Estimates, from a fitted model

Columns: ML-estimated average atomic volume [Å³]; ML-estimated formation enthalpy [eV atom⁻¹]
ThCu4P2O9: 12.4 -2.12